Approximate values from a learned model for known or invented materials (not calculations)

ordered Hg0.5Cd0.5Te0.5Se0.5 in R3m, #160, neutral Se vacancy defect (Vac(Se)), under selenium-rich conditions | ML-r²SCAN+rVV10 | E_form: 1.90 eV
K2Mg3(TeO4)3(OH)2·4H2O in Cmc21, #36 | ML-r2SCAN meta-GGA | rigidity modulus: 24.7 GPa
amorphous La0.8Nd0.2O1.5 on monolayer WSe2 | ML-r²SCAN with hybrid band edges (remark: a learned potential made the glass; this method failed a lab check; 4f levels left out) | conduction-edge offset (La0.8Nd0.2O1.5 relative to WSe2): 3.05 eV
AlIrNa2Te4 in I-4, #82 | ML-GW (G₀W₀@r²SCAN) | estimated energy band gap: 1.70 eV
Fe2V4Ti5Si16 in Fddd, #70 | ML-r2SCAN meta-GGA | estimated energy band gap: 0.00 eV
2L-HfZrSe6 | ML-r²SCAN+rVV10 (remark: this method failed a lab check) | work of adhesion: 0.331 J/m²
AlGe4Sn2 in C2/c, #15 | ML-r2SCAN meta-GGA | E_f: 0.05 eV per atom
Mg5Se4Te in Cmc21, temperature: 300 | ML-r2SCAN meta-GGA | average lattice thermal conductivity κ_L at room temperature without isotope scattering (Boltzmann transport equation, r2SCAN): 9.0 W/(m K)
82.9MgO–10.5Nb2O5–6.6TiO2 glass (mol%) | ML-r²SCAN+rVV10 (remark: a learned potential made the glass) | Young's modulus: 119 GPa
Zr-terminated CaZrO3(010) with a TiAl(101) overlayer | ML-r²SCAN+rVV10 (remark: this method failed a lab check) | interfacial work of separation: 1.70 J/m²
Fe3Pt on Si(111) | ML-r²SCAN with HSE06 band edges (remark: this method failed a lab check) | electron barrier height: 0.58 eV
MgAl2O4(110) on a SrS(100) substrate | ML-r²SCAN+rVV10 with HSE06 band edges | VBO (MgAl2O4 relative to SrS): -2.13 eV
57.9Ta2O5–21.5SiO2–7.4La2O3–13.2TiO2 glass (mol%) | ML-r2SCAN meta-GGA (remark: a learned potential made the glass) | static dielectric constant: 16.9
C12H16ClN3O2S(010) surface in P-1, #2 | ML-r2SCAN meta-GGA | VBM depth below vacuum: 5.40 eV
Rb2Se3 in Cmc21, #36 | ML-HSEsol | optical dielectric constant: 4.64
83.3SiO2–12.5BaO–4.2P2O5 glass (mol%) | ML-r²SCAN+rVV10 (remark: a learned potential made the glass) | Young's modulus: 56 GPa
PdS2(001) contacted by SrSn(010) | ML-r²SCAN+rVV10 with HSE06 band edges (remark: this method failed a lab check) | electron barrier height: 0.18 eV
ordered LaSe0.2S0.8 in Immm, #71 | ML-r²SCAN+rVV10 | plasma energy: 5.20 eV
CaCuAs2O7 in P21/c, #14 | ML-r2SCAN meta-GGA | effective hole mass: 18.3 m_e
ML PtS2 in contact with Bi(0001) | ML-r²SCAN+rVV10 with HSE06 band edges (remark: this method failed a lab check) | electron barrier height: 0.48 eV
Ni4In3Al2YSe11 in P1, #1 | ML-r²SCAN+rVV10 | estimated energy band gap: 0.18 eV
B2Mo2W4Se6S9 in P1, #1, absolute temperature 300 K | ML-r²SCAN+rVV10 | lattice thermal conductivity without isotope scattering: 48 W/(m K)
YPd3 on a Si(110) substrate, with segregated Ba | ML-r²SCAN with HSE06 band edges (remark: this method failed a lab check) | electron barrier height: 0.60 eV
CrY2O6 in P212121, #19, Y interstitial (Y(i)), under the most favorable growth conditions for the defect | ML-r²SCAN with HSE06 band edges (remark: further charges may be stable) | ΔH_f (E_F = E_VBM + E_g/2): 1.84 eV
ML BiOBr in contact with 1T-TaSe2 | ML-r²SCAN+rVV10 | unrelaxed work of separation W_sep: 0.23 J/m²
RaBe2Te3 in Cc | ML-r2SCAN meta-GGA | average lattice thermal conductivity κ_L at room temperature without isotope scattering (Boltzmann transport equation, r2SCAN): 1.53 W/(m K)
Sb14Si26Te60 glass | ML-r²SCAN with HSE06's shift (remark: a learned potential made the glass; this method failed a lab check) | estimated Tauc-plot optical bandgap: 1.05 eV
Ta15K2O32 in R-3, #148, neutral O vacancy defect (Vac(O)), under oxygen-rich conditions | ML-r2SCAN meta-GGA | E_form: 5.76 eV
P4/mmm TiAlN2(001) [rock salt (100)] on F-43m TaRuSb(110) | ML-r²SCAN+rVV10 (remark: this method failed a lab check) | interfacial work of separation: 2.39 J/m²
interface of Sr0.5Ca0.5SnO3 with K0.5Ag0.5TaO3, (001) orientation, at the in-plane lattice constant of BaTiO3 | an ML model of a dielectric-dependent hybrid+SOC (remark: this method failed a lab check) | VBO (Sr0.5Ca0.5SnO3 relative to K0.5Ag0.5TaO3): -0.83 eV
In4CoY in Pmma, #51 | ML-r2SCAN meta-GGA | plasma energy: 2.63 eV
monolayer Sb2Te3 on AuIn2(111) | ML-r²SCAN+rVV10 with HSE06 band edges (remark: this method failed a lab check) | electron barrier height: -0.23 eV